Approximate values: calculated results with some random noise added.

What does approximate hybrid DFT (HSE06) give for the energy relative to the main interface site (in place of Ge, in the interior of Ge) of GaAs on Ge(001) with Al incorporated on Ge sites at the interface (1.55 × 10¹⁴ atoms per square centimeter)? 0.71 eV.
When Fe replacing Al or Ga at the interface of Al0.25Ga0.75N grown on GaN(0001) (2.85 × 10¹⁴ atoms per square centimeter) is treated with approximate DFT (r2SCAN), the energy relative to the main interface site (in place of Ga, in the third atomic layer of GaN) is -0.04 eV.
Next is Ga in place of Al or In at the interface of In0.5Al0.5As on InP(001) (1.43×10¹⁴ per cm²), where approximate DFT (r2SCAN) puts the energy relative to the main interface site (in place of Al, in the interior of In0.5Al0.5As) at 0.0 eV.
The entry for GaP on Si(001) with In incorporated on Si sites at the interface (1.69 × 10¹⁴ atoms per square centimeter) records the approximate hybrid DFT (HSE06) energy relative to the main interface site (in place of Si, in the interior of Si) as 0.97 eV.
The energy relative to the main interface site (in place of As, in the interior of GaAs) for Bi incorporated on the As sublattice at the Al0.5Ga0.5As-on-GaAs(001) interface (1.56 × 10¹⁴ atoms per square centimeter), according to approximate hybrid DFT (HSE06), is 0.0 eV.
Based on approximate DFT (r2SCAN), the energy relative to the main interface site (in place of P, in the fourth atomic layer of InP) for C replacing As or P at the interface of In0.5Ga0.5As grown on InP(001) (1.43 × 10¹⁴ atoms per square centimeter) is estimated at 0.15 eV.
For the energy relative to the main interface site (in place of In, in the first atomic layer of In0.5Al0.5As) of substitutional Sn on the Al, Ga or In site at the In0.5Al0.5As/In0.5Ga0.5As(001) heterointerface (1.44 × 10¹⁴ atoms per square centimeter), approximate DFT (r2SCAN) yields about 0.13 eV.
In approximate DFT (r2SCAN), the energy relative to the main interface site (in place of Si, in the interior of Si) associated with Ga in place of Ge or Si at the interface of Si0.5Ge0.5 on Si(001) (1.69×10¹⁴ per cm²) (remark: the alloy is an ordered stand-in) is about 0.3 eV.
Approximate hybrid DFT (HSE06) | Be in place of Ga at the interface of InAs on GaSb(001) (1.33×10¹⁴ per cm²) | energy relative to the main interface site (in place of Ga, in the second atomic layer of GaSb) | about 0.0 eV
According to approximate hybrid DFT (HSE06), the energy relative to the main interface site (in place of Ga, in the second atomic layer of In0.25Ga0.75As) for Be replacing Ga or In at the interface of In0.25Ga0.75As grown on GaAs(001) (1.56 × 10¹⁴ atoms per square centimeter) equals -0.03 eV.
Going by approximate DFT (r2SCAN), the energy relative to the main interface site (in place of Ga, in the seventh atomic layer of GaAs) for Ge replacing Ga or In at the interface of In0.25Ga0.75As grown on GaAs(001) (1.56 × 10¹⁴ atoms per square centimeter) should be 0.0 eV.
